Q: What does ML-r2SCAN give for Fe3Pd2 [P4/mmm]?
A: The plasma frequency is 6.28 eV.

Q: What does ML-r²SCAN+U, with HSE06's ε∞ give for Mg4NbO5 [C2/m]?
A: The static dielectric constant ε0 is 12.4.

Task: estimate the ML-r²SCAN+rVV10 with HSE06 band edges result for palladium(111)/zircon-type yttrium orthovanadate (100).
Answer: electron barrier height 0.81 eV

Task: estimate the ML-r²SCAN+rVV10 result for amorphous 45.9TiO2·36.5TeO2·11.2Nb2O5·6.5Ga2O3 (remark: a learned potential made the glass).
Answer: formation energy per atom (E_form) -2.41 eV atom⁻¹

Q: What does ML-r²SCAN+U give for TiSn2V3(PO4)6 [P1]?
A: The CBM effective mass is 32 m₀.

Task: estimate the ML-DD-RSH-CAM result for the point defect Va_O in NaTbO2 (sodium terbium oxide) [I4_1/amd] (remark: further charges may be stable; 4f levels left out).
Answer: donor level (+/0) above Ev 5.26 eV

Task: estimate the ML-HSE06 result for amorphous Si6Se6S88 (remark: a learned potential made the glass).
Answer: estimated electronic band gap ignoring tail states 3.28 eV

Task: estimate the ML-r²SCAN+rVV10 result for a gold(110) contact to single-layer molybdenum ditelluride.
Answer: work of adhesion W_adh for rigid separation 0.91 J/m^2

Task: estimate the ML-r2SCAN result for the (130) NpPaTi4SbP surface [Cmcm].
Answer: ΔE_N* (r2SCAN) -3.23 eV

Task: estimate the ML-HSE06 result for the (110) face of TaNiAl intermetallic [F-43m] (from the bulk band edges).
Answer: ionization potential 4.80 eV

Q: What does ML-r2SCAN give for the (101) surface of MgPd14Hf [P4/mmm]?
A: The ΔE_H* (r2SCAN) is -0.72 eV.

Q: What does ML-HSE06 give for the (3-2-12) MgZn(RuO3)2 surface [R-3] (from the bulk band edges)?
A: The ionization potential is 6.26 eV.

Q: What does ML-r²SCAN+rVV10 give for lead(001)/berlinite-type gallium phosphate (01−12) (remark: this method failed a lab check)?
A: The work of separation (WoS) is 0.46 J/m^2.

Q: What does ML-r2SCAN give for the (001) surface of RbCdGeAs2 [P-1]?
A: The surface energy per unit area is 0.26 J/m^2.

Task: estimate the ML-r²SCAN+U result for a neutral O vacancy in PrAsO3 [P21/m] (O-rich).
Answer: E_f 3.88 eV

Q: What does ML-HSE06 + SOC give for the InGaP (43.75% In)/In0.0625Ga0.9375As0.4375P0.5625 interface, strained to GaAs (001) (remark: this method failed a lab check)?
A: The conduction band lineup (second layer measured from the first layer) is 0.03 eV.

Q: What does ML-r²SCAN+rVV10 give for scandium(0001)/tungsten carbide-type molybdenum monocarbide (10−10) (remark: this method failed a lab check)?
A: The work of separation (WoS) is 5.03 J/m^2.

Q: What does ML-r²SCAN+rVV10, without spin-orbit coupling, over all directions give for Er(OH)Se [Pnma]?
A: The CBM effective mass is 1.16 m₀.

Q: What does ML-r²SCAN+rVV10 give for amorphous Hf56Si44 oxynitride with 27% N (remark: a learned potential made the glass)?
A: The formation energy per atom (E_form) is -2.79 eV atom⁻¹.

Task: estimate the ML-HSE06 result for the (10-2) beta-Cs2I4O11 surface (from the bulk band edges).
Answer: ionization potential 6.81 eV

Q: What does ML-r²SCAN+rVV10 give for sodium bromide (100) on a lanthanum bromide (10-10) substrate (remark: this method failed a lab check)?
A: The work of interfacial separation is 0.16 J/m^2.

Q: What does ML-r²SCAN+rVV10 give for amorphous 62.8SiO2·28.2Y2O3·9CaO (remark: a learned potential made the glass)?
A: The formation energy per atom (E_form) is -3.42 eV atom⁻¹.

Task: estimate the ML-r2SCAN result for KMgBe4GeP5 [P2_1/c].
Answer: ε_inf 8.1

Task: estimate the ML-r2SCAN result for the (100) face of Bi2Se5 (bismuth selenide) [C2/m].
Answer: ionization potential 5.30 eV